Estimated by a model fitted to DFT

Q: What does estimated r²SCAN+rVV10 give for a Ga (010)/ZrC (110) stack (remark: this method has passed no lab check, and failed one on pairs that react)?
A: The work of interfacial separation per unit area is 3.39 J m-2.

Q: What does estimated r²SCAN+rVV10 give for a cubic Cu (110)/cubic LiGa (110) stack?
A: The interface separation energy is 2.66 J m-2.

Task: estimate the estimated r²SCAN+rVV10 result for a cubic Sr3BiN (110)/cubic InSb (110) stack.
Answer: interface separation energy 0.84 J m-2

Q: What does estimated r²SCAN+rVV10 give for Pm-3m TmMg(100) on I-42d AgGaSe2(103) (remark: this method failed a lab check: work of separation)?
A: The interface separation energy is 2.83 J m-2.

Task: estimate the estimated r²SCAN+rVV10 result for a trigonal BaMg2As2 (10-11)/cubic C (111) stack.
Answer: interface separation energy 1.2 J m-2

Q: What does estimated r²SCAN+rVV10 give for a rhombohedral CaCN2 (11-20)/cubic LiBr (110) stack?
A: The interface separation energy is 0.5 J m-2.

Q: What does estimated r²SCAN+rVV10 give for a cubic MgAg (111)/cubic CuBr (111)A stack (remark: this method failed a lab check: work of separation)?
A: The interface separation energy is 1.32 J m-2.

Q: What does estimated r²SCAN+rVV10 give for a tetragonal ScVO4 (100)/trigonal Pr2O3 (0001) stack?
A: The interface separation energy is 1.34 J m-2.